Rough figures, taken from calculations and perturbed at random

approximate hybrid DFT (HSE06) predicts that a Sn-on-Hf substitution complexed with a Lu-on-Hf substitution in baddeleyite-type hafnium(IV) oxide has a transition level ε(0/+) measured from the VBM of 0.37 eV.